{"formula": "CdY₂F₈", "sg": "P4/mcc, No. 124", "xc": "ML-r²SCAN", "C12 [GPa]": 77}